MgCoGa2 (space group No. 139), vacancy-mediated Co self-diffusion, path: the easiest; ML-r²SCAN on a learned potential's paths; migration energy barrier 1.51 eV
KThSe2F (space group No. 11), F_i diffusion, ion charge: -1, path: the easiest; ML-r²SCAN+rVV10 on a learned potential's paths; migration energy barrier 0.52 eV
CuAlS2 (space group No. 122), Cu_i diffusion, ion charge: 1, path: the easiest; ML-r²SCAN on a learned potential's paths; migration energy barrier 0.07 eV
Sc2GeS5 (space group No. 12), vacancy-mediated S self-diffusion, ion charge: -2, path: the easiest; ML-HSE06 on a learned potential's paths; migration energy barrier 1.26 eV
ZnInGaO4 (space group No. 160), Zn_i diffusion, ion charge: 2, path: the easiest; ML-r²SCAN on a learned potential's paths; migration energy barrier 0.55 eV
SiO2 (space group No. 136), O_i diffusion, path: the easiest; ML-HSE06 on a learned potential's paths; migration energy barrier 0.44 eV
Zn4GeBi4Se8S3 (space group No. 15), Se_i diffusion, path: the easiest; ML-HSE06 on a learned potential's paths; migration energy barrier 0.63 eV
Tb2Cr2C3 (space group No. 12), vacancy-mediated C self-diffusion, path: the easiest; ML-r²SCAN on a learned potential's paths; migration energy barrier 2.23 eV